# Output of a DFT surrogate

formula; symmetry; case; method; remark; result
amorphous As50Al40Ti10 oxynitride with 35% N; -; -; ML-r2SCAN; a learned potential made the glass; energy of formation (E_form) -1.90 eV/atom
Al-Sr-O-N glass (cation ratio Al:Sr = 94:6, N/(N+O) = 0.34); -; -; ML-r²SCAN+rVV10; a learned potential made the glass; density ρ 3.21 g/cc
Li2GaAlTe4; I-4; Si on Al's site; ML-HSE06; further charges may be stable; (0/+) CTL above the VBM 1.86 eV
Ga2InAsP2; Cmcm; -; ML-r2SCAN; -; shear modulus of elasticity 42.3 GPa
Ni5Ca3; Cmcm; (130) slab; ML-r2SCAN; -; vacuum work function 2.98 eV
YLuSbAs; R3m; -; ML-r²SCAN+rVV10; -; predicted VBM–CBM gap 0.00 eV
RbKSiTe2O; P-1; -; ML-r²SCAN+rVV10; -; predicted VBM–CBM gap 2.40 eV
GePoO4; C2/c; -; ML-r²SCANh; -; high-frequency dielectric constant ε∞ 4.55